These calculated values have been blurred a little, so none is exact.

The value we adopt for the approximate r2SCAN+rVV10 interface separation energy of a film of SmSI (0001) on zirconium diselenide (0001) is 0.11 J/m^2.
What does approximate r2SCAN+rVV10 give for the interface separation energy of a film of zinc metatitanate (10-14) on zinc telluride (110)? 0.78 J/m^2.
For Fm-3m ZrN(100) on Fm-3m HoAs(100), the interface separation energy expected from approximate r2SCAN+rVV10 is 0.76 J/m^2.
Next is a film of discandium carbide (0001) on SrTl (111), where approximate r2SCAN+rVV10 puts the interface separation energy at 2.5 J/m^2.
When a film of bismuth (0001) on CaMg$_{2}$As$_{2}$ (0001) (remark: this method failed a lab check: work of separation) is treated with approximate r2SCAN+rVV10, the interface separation energy is 0.4 J/m^2.
If approximate r2SCAN+rVV10 is used for a film of body-centered cubic tungsten (110) on PZT 50/50 (110) [perovskite (100)] (remark: this method failed a lab check: work of separation), the resulting interface separation energy is about 2.17 J/m^2.
[approximate r2SCAN+rVV10] The interface separation energy for F-43m HoNiSb(110) on I41/a NbO2(100) is 1.18 J/m^2.
Evaluating the work of interfacial separation per unit area for Ir(001) on Si3N4(10−10) (α-silicon nitride structure) (remark: this method failed its lab check) with approximate r2SCAN+rVV10 gives about 3.1 J/m^2.
If approximate r2SCAN+rVV10 is used for a film of yttrium fluoride (010) on cubic zinc sulfide (110), the resulting interface separation energy is about 0.37 J/m^2.
Approximate r2SCAN+rVV10 puts the interface separation energy for Pmc21 AlInN2(010) [wurtzite (10-10)] on Fm-3m PbTe(100) at 1.41 J/m^2.
Modelling Fm-3m Pd(111) on P-31m BaSb2O6(10-11) (remark: this method failed a lab check: work of separation) with approximate r2SCAN+rVV10, one finds that the interface separation energy is 1.64 J/m^2.
